Calculated results with some random noise added

- A-lanthanum oxide, germanium substitutional on lanthanum paired with a native oxygen interstitial: approximate HSE (remark: some electrons of Ge_La–O_i(-5) may be the host's own; the host may rearrange around Ge_La–O_i(-5)) complex binding energy ($\mathrm{Ge_{La}}$ (q = -3) + $\mathrm{O_{i}}$ (q = -2) → ($\mathrm{Ge_{La}}$-$\mathrm{O_{i}}$) (q = -5), positive = bound) 0.31 eV
- c-indium oxide, silicon substitutional on indium paired with a tin substitutional on indium: approximate HSE complex binding energy ($\mathrm{Si_{In}}$ (q = +1) + $\mathrm{Sn_{In}}$ (q = +1) → ($\mathrm{Si_{In}}$-$\mathrm{Sn_{In}}$) (q = +2), positive = bound) -0.39 eV
- monoclinic hafnium oxide, magnesium substitutional on hafnium paired with a silicon substitutional on hafnium: approximate HSE (remark: the host may rearrange around Mg_Hf–Si_Hf(+1); a lower state of Mg_Hf–Si_Hf(+1) may be missing) complex binding energy ($\mathrm{Mg_{Hf}}$ (q = 0) + $\mathrm{Si_{Hf}}$ (q = +1) → ($\mathrm{Mg_{Hf}}$-$\mathrm{Si_{Hf}}$) (q = +1), positive = bound) 1.17 eV
- corundum (alumina), titanium substitutional on aluminum paired with an yttrium substitutional on aluminum: approximate HSE complex binding energy (neutral pair from neutral constituents, positive = bound) 0.15 eV
- 4H-silicon carbide (space group P6$_3$mc), germanium substitutional on silicon paired with a vanadium substitutional on silicon: approximate HSE complex binding energy ($\mathrm{Ge_{Si}}$ (q = 0) + $\mathrm{vanadium_{Si}}$ (q = +1) → ($\mathrm{Ge_{Si}}$-$\mathrm{vanadium_{Si}}$) (q = +1), positive = bound) 0.01 eV
- β-gallium oxide, nitrogen substitutional on oxygen paired with a zinc substitutional on gallium: approximate HSE complex binding energy ($\mathrm{N_{O}}$ (q = +1) + $\mathrm{Zn_{Ga}}$ (q = -1) → ($\mathrm{N_{O}}$-$\mathrm{Zn_{Ga}}$) (q = 0), positive = bound) 0.88 eV
- silicon (Si), boron on a lattice site paired with carbon on a lattice site: approximate HSE complex binding energy (E$_F$ at midgap, positive = bound) -0.9 eV
- monoclinic ZrO2 (space group P21/c), Y on Zr's site next to interstitial H: approximate HSE complex binding energy (E$_F$ at midgap, positive = bound) 0.57 eV
- HZO (HfZrO$_4$) (space group Pc), aluminum substitutional on zirconium paired with a gallium substitutional on hafnium, alloy in an ordered configuration: approximate HSE complex binding energy ($\mathrm{Al_{Zr}}$ (q = -1) + $\mathrm{Ga_{Hf}}$ (q = -1) → ($\mathrm{Al_{Zr}}$-$\mathrm{Ga_{Hf}}$) (q = -2), positive = bound) 0.13 eV
- aluminum nitride (AlN), lithium substitutional on aluminum paired with a missing nitrogen atom: approximate HSE complex binding energy ($\mathrm{Li_{Al}}$ (q = 0) + $\mathrm{V_{N}}$ (q = +1) → ($\mathrm{Li_{Al}}$-$\mathrm{V_{N}}$) (q = +1), positive = bound) 2.89 eV
- cubic boron arsenide (space group F-43m), beryllium substitutional on boron paired with the hydrogen interstitial: approximate HSE complex binding energy ($\mathrm{Be_{B}}$ (q = -1) + $\mathrm{H_{i}}$ (q = -1) → ($\mathrm{Be_{B}}$-$\mathrm{H_{i}}$) (q = -2), positive = bound) -0.22 eV
- α-quartz silica (space group P3$_2$21), nitrogen substitutional on oxygen paired with the sodium interstitial: approximate HSE (remark: the host may rearrange around N_O–Na_i(-2); some electrons of N_O–Na_i(-2) may be the host's own; the host may rearrange around Na_i(-1)) complex binding energy ($\mathrm{N_{O}}$ (q = -1) + $\mathrm{Na_{i}}$ (q = -1) → ($\mathrm{N_{O}}$-$\mathrm{Na_{i}}$) (q = -2), positive = bound) 0.09 eV
- zinc-blende GaAs (space group F-43m), C on As's site next to Si on As's site: approximate HSE complex binding energy ($\mathrm{C_{As}}$ (q = -1) + $\mathrm{Si_{As}}$ (q = -1) → ($\mathrm{C_{As}}$-$\mathrm{Si_{As}}$) (q = -2), positive = bound) -0.4 eV
- gallium nitride (GaN), lithium substitutional on gallium paired with the fluorine interstitial: approximate HSE (remark: Li_Ga–F_i can rearrange into a lower defect; F_i can rearrange into a lower defect) complex binding energy ($\mathrm{Li_{Ga}}$ (q = -2) + $\mathrm{F_{i}}$ (q = -1) → ($\mathrm{Li_{Ga}}$-$\mathrm{F_{i}}$) (q = -3), positive = bound) -1 eV
- indium phosphide (InP), carbon substitutional on phosphorus paired with antisite phosphorus on the indium sublattice: approximate HSE complex binding energy (E$_F$ at midgap, positive = bound) 1.14 eV
- diamond-cubic Ge (space group Fd-3m), P on Ge's site next to a vacancy of Ge: approximate HSE complex binding energy ($\mathrm{P_{Ge}}$ (q = +1) + $\mathrm{V_{Ge}}$ (q = -3) → ($\mathrm{P_{Ge}}$-$\mathrm{V_{Ge}}$) (q = -2), positive = bound) 1.22 eV